Sc2Ga7Ag7S17 (R-3m) by ML-r²SCAN => hole effective mass mp* 1.06 m_e